A fitted model's guesses for real and hypothetical materials:

When rhombohedral Y<sub>2</sub>C(0001) deposited on cubic InAs(110), coincidence cell 2 is calculated with ML-r2SCAN+rVV10 with HSE06 band edges (remark: this method failed a lab check), the n-type SBH is -0.50 eV.